A fitted model's guesses for materials that may not exist (not simulated directly).

GaSeI (Pmn2₁) by ML-r2SCAN+rVV10 shifted to the HSE06 gap → Abbe number 11.0
NaBa(N3)3 (C2/c) by ML-r2SCAN shifted to the HSE06 gap → Abbe number 26.2
AgInMo4O14 (I4) by ML-r2SCAN shifted to the HSE06 gap + SOC → Abbe number 22.7
Zn3Zr2O7 (Cmc21) by ML-r2SCAN shifted to the HSE06 gap → Abbe number 35.1
PtCrW2O6 (P1) by ML-r2SCAN+U shifted to the HSE06 gap → Abbe number 8.5
Si₁₇Cl₁₈N₂O (P2₁) by ML-r2SCAN+rVV10 shifted to the HSE06 gap → Abbe number 10.2
C₃₂Cl₂₈N₂O₆S₂ (P1̄) by ML-r2SCAN+rVV10 shifted to the HSE06 gap → Abbe number 12.1
Y8GeSi7O28 (Cm) by ML-r2SCAN shifted to the HSE06 gap → Abbe number 62.0
CdB2O4 (C2/c) by ML-r2SCAN+rVV10 shifted to the HSE06 gap → Abbe number 65
C₁₂H₈FeN₂ (P2₁/m) by ML-r2SCAN+rVV10 shifted to the HSE06 gap → Abbe number 25.2
Sn3Co2O4Cl2 (I4/mmm) by ML-r2SCAN+U shifted to the HSE06 gap → Abbe number 12.3
K2PbI4 (Cmmm) by ML-r2SCAN shifted to the HSE06 gap + SOC → Abbe number 9.3
C₁₀H₂₀O₂Bi (P1̄) by ML-r2SCAN+rVV10 shifted to the HSE06 gap → Abbe number 29.5
Ca(AsH₄)₂ (Pbcn) by ML-r2SCAN shifted to the HSE06 gap → Abbe number 21.8
Ca₃Ti₂O₇ (Cmc2₁) by ML-r2SCAN shifted to the HSE06 gap → Abbe number 22.0
B₂AsPO₈ (P1̄) by ML-r2SCAN shifted to the HSE06 gap → Abbe number 63